compound & symmetry & system & theory & remark & result \\
\hline
melt-quenched amorphous As$_{18}$Sb$_{25}$Se$_{30}$Te$_{27}$ & - & - & an ML model of a learned potential & - & density 5.29 g/cm^3 \\
tetragonal Sc$_8$TaFe$_7$Pd$_{48}$ (101) surface & I4/mmm, no. 139 & - & ML-RPBE & - & ΔE_H (RPBE) -0.47 eV \\
PbS & Fm-3m & P on S's site, in the growth that favours it most & ML-r2SCAN+rVV10 with HSE06 band edges & further charges may be stable & defect formation energy with E$_F$ halfway between the VBM and CBM 0.35 eV \\
melt-quenched amorphous B$_{21}$Ga$_{10}$S$_{26}$Te$_{43}$ & - & - & ML-r2SCAN+rVV10 & a learned potential made the glass & density 4.22 g/cm^3 \\